crystal  space group  theory  result
KH$_6$C$_4$N$_5$  P4/nmm  ML-r²SCAN+rVV10 shifted to the HSE06 gap  refractive index n$_c$ at 589 nm 1.7
LaTiCo$_2$Al  I$\bar{4}$m2  ML-r2SCAN  highest plasma frequency ω$_p$ in any direction 3.1 eV